Rough figures, taken from calculations and perturbed at random

formula & space group & case & theory & remark & result \\
\hline
CuAu-I ordered InGaAs2 & - & Be_Ga-C_As pair, an ordered alloy & approximate HSE06 & - & pair binding energy for a Fermi level at the valence band's top -0.54 eV \\
monoclinic HfO2 & - & C on O's site next to a vacancy of O & approximate HSE06 & C_O–v_O(+6) may not be converged & binding energy (positive if they attract) (C_O(+4) + v_O(+2) → C_O–v_O(+6)) -0.68 eV \\
4H-SiC & - & complex of a single Cl atom replacing C and the Si monovacancy at nearest-neighbour separation & approximate HSE06 & - & ε(+1/0) above the valence band maximum 1.67 eV \\
diamond cubic Si & Fd-3m & Ga atom occupying a Si site beside C replacing a Si atom & approximate HSE06 & - & defect-pair binding energy for C_Si(0) + Ga_Si(-1) → C_Si–Ga_Si(-1) 0.7 eV \\
quartz (SiO2) & P3221 & Cu atom at an interstitial site beside Mg on the Si site & approximate HSE06 & the host may rearrange around Mg_Si–Cu_i(-3); Mg_Si–Cu_i(-3) may not be converged; Mg_Si–Cu_i can rearrange into a lower defect & transition level above valence band (-1/-3) 7.44 eV \\
ZrO2 & P21/c & F_O with a neighbouring V_O with charge +3, monoclinic & approximate HSE06 & The guest and the vacancy have formal charges of one sign, so they may repel, and be kept together only by the definition & migration enthalpy (within the (1 0 0) plane) 1.18 eV \\
C & Fd-3m & P substituting for C directly beside Ge on the C sublattice & approximate HSE06 & - & complex binding energy with E_F at the valence band's top -1.99 eV \\
TiO2 & P42/mnm & C on the O site paired with a O vacancy carrying total charge 0, rutile & approximate r2SCAN & The test that the top is a first-order saddle didn't settle & rate-limiting migration barrier (in all three dimensions) 1.38 eV \\
Si3N4 & - & interstitially diffusing As, q = +1, β-phase & approximate HSE06 & - & migration energy (along [0 0 1]) 0.23 eV \\
wurtzite GaN & - & Be substituting for Ga paired with a Mg atom occupying a Ga site & approximate HSE06 & - & neutral-state association energy 0.38 eV \\
β-Ga2O3 & - & Be on Ga's site next to Zn on Ga's site & approximate HSE06 & - & equilibrium binding energy at the conduction band's bottom -0.31 eV \\
alpha-Al2O3 & R-3c & nitrogen at an oxygen site paired with a vacant aluminum site & approximate HSE06 & N_O–v_Al(-4) may not be converged; N_O–v_Al can rearrange into a lower defect; v_Al can rearrange into a lower defect & equilibrium binding energy at the conduction band's bottom -1.57 eV \\
HfSiO4 & I41/amd & Al-on-Si substitution as a nearest neighbour of the Si-on-Hf substitution & approximate HSE06 & Al_Si–Si_Hf can rearrange into a lower defect; the host may rearrange around Al_Si–Si_Hf(+2); the host may rearrange around Si_Hf(+2) & complex binding energy with E_F at the valence band's top 1.14 eV \\
La2O3 & - & Sn interstitial, q = 0, hexagonal & approximate HSE06 & - & diffusion barrier (within the (0 0 1) plane) 0.65 eV \\
rutile SnO2 & P42/mnm & nearest-neighbour pair of a vacant O site and a vacancy on the O sublattice & approximate HSE06 & - & binding energy when E_F lies at mid-gap -0.03 eV \\
zinc-blende GaSb & - & Ti_Ga with a neighbouring V_Ga, q = -2 & approximate r2SCAN & - & activation energy for migration (in all three dimensions) 1.91 eV \\
HfZrO4 & Pc & C in place of one O atom paired with a vacancy on the O site, an ordered alloy & approximate HSE06 & - & stabilization energy of the pair in C_O(-2) + v_O(0) → C_O–v_O(-2) 0.39 eV \\
cubic BN & - & C on the B site paired with substitutional S on the N sublattice & approximate HSE06 & C_B–S_N can rearrange into a lower defect & E(+2/+1) − E_VBM 4.08 eV \\
WS2 & - & mobile interstitial As, q = +1, bulk 2H, unpaired electrons: 2 & approximate HSE06 & r2SCAN's barrier changed by -0.22 eV from the smaller supercell to the larger, so it may not be converged in the cell's size & energy barrier for diffusion (excluding formation) (within the (0 0 1) plane) 0.2 eV \\
crystalline InGaZnO4, with Ga and Zn ordered in rows & - & nearest-neighbour configuration of a vacancy on the In sublattice and one Li atom in place of a host Zn atom & approximate HSE06 & Li_Zn–v_In(-4) may not be converged; Li_Zn–v_In can rearrange into a lower defect & complex binding energy for total charge -4 -1.07 eV \\
zinc-blende InP & - & In vacancy beside substitutional Se on the P sublattice & approximate HSE06 & Se_P–v_In can rearrange into a lower defect; v_In can rearrange into a lower defect & binding energy of the complex formed via Se_P(+1) + v_In(-1) → Se_P–v_In(0) 1.46 eV \\
bixbyite Y2O3 & - & Si occupying one Y site and one Si atom in place of a host Y atom side by side & approximate HSE06 & the host may rearrange around Si_Y–Si_Y(+4) & equilibrium binding energy at the host's own trapped hole's level -0.07 eV \\
wurtzite ZnO & - & nearest-neighbor pair of an O vacancy and a vacancy on the O site & approximate HSE06 & - & binding energy of the 0 complex -0.12 eV \\
diamond-cubic Ge & - & Bi_Ge-F_i complex & approximate HSE06 & - & binding energy with the Fermi level at the valence band's top 0.05 eV \\
NiSi2 & Fm-3m & vacancy-assisted As on Si sites (with V_Si), fluorite-type & approximate r2SCAN & - & migration enthalpy (in all three dimensions) 1.33 eV \\
bixbyite In2O3 & - & Ga on In's site next to interstitial H & approximate HSE06 & - & binding energy at E_F = mid-gap -0.12 eV \\
SiGe, ordered as zinc blende (the real alloy is random) & - & missing silicon atom & approximate HSE06 & - & transition level below conduction band (-1/-2) 0.63 eV \\
MgO & Fm-3m & Al on Mg's site next to a vacancy of O & approximate HSE06 & - & ε(+2/+1) measured down from the conduction band edge 3.31 eV \\